Estimates, from a fitted model

Columns: ML-estimated band gap E_g [eV]; ML-estimated Debye temperature [K]; ML-estimated bulk modulus [GPa]; ML-estimated Young's modulus E [GPa]
K$_{0.9}$Na$_{0.1}$AsSe$_2$ 1.89 160 16 22.7
KAs$_2$I$_3$O$_{13}$ 3.90 260 32 52
AgPS$_2$ 2.52 200 31 34.8
La5As2Se9Cl3 1.97 230 47 59
K0.4Rb0.6GdS2 3.73 260 44 65
Zn$_3$Ho$_2$(PS$_4$)$_4$ 2.90 260 35 48.0
Nd0.2La0.8I3 3.10 140 24 29.7
barium strontium aluminum antimonide (BaSr$_5$AlSb$_5$) 0.96 200 35 50
Cs$_{1.92}$Rb$_{0.08}$AgBiBr$_6$ 2.14 140 24 23.0
Cu$_2$CdGeS$_{1.96}$Se$_{2.04}$ 1.69 260 69 67
Sm3NiAlS7 1.77 300 69 89
NaBi$_{0.15}$N$_{0.85}$O$_2$ 2.94 280 25 31.2
barium gallium selenide (Ba$_2$Ga$_2$Se$_5$) 2.42 200 38 49.4
BiCu$_2$S$_6$As [P$\bar{1}$, No. 2] 1.15 240 38 48.9
platinum selenide (PtSe$_3$) 0.86 210 48 68
GeS$_{0.92}$O$_{0.08}$ [Fm$\bar{3}$m, No. 225] 1.41 270 34 55
KFeZn$_8$V$_6$O$_{25}$ 2.16 430 100 103
CsPbBr$_{1.4}$Cl$_{1.6}$ 2.63 130 18 21.3
TiIrBi intermetallic 1.47 240 140 140
BaPrGaO4 4.74 390 110 143
Mn$_2$ZnCu$_2$Se$_2$O$_2$ 1.66 260 80 87
CsGaBSb$_2$HO$_9$ 3.93 390 90 115
potassium sodium mercury chloride (K$_2$Na$_3$HgCl$_7$) 4.38 190 18 21.7
BI$_6$LiTl$_2$ 2.57 96 12 13.8
potassium tantalum silver oxide (K$_2$TaAgO$_4$) 3.26 240 46 47.3
Ge$_{0.1}$Pb$_{0.9}$Se$_{0.91}$S$_{0.09}$ 0.29 170 48 61
strontium gallium neodymium oxide (Sr$_2$GaNdO$_5$) 4.79 420 120 149
CuAlTe$_{1.9}$S$_{0.1}$ 2.16 230 56 65
RbScCl4 4.93 200 17 24.8
RbCdAsO$_4$ 3.99 270 46 55
calcium nickel rhenium oxide (Ca$_2$NiReO$_6$) 0.58 470 170 177
Rb$_3$Bi$_{1.2}$Sb$_{0.8}$Br$_9$ 2.34 130 14 18.2